Task: estimate the ML-r2SCAN meta-GGA result for Pt4NiCa (Cmmm).
Answer: ωp,max 5.25 eV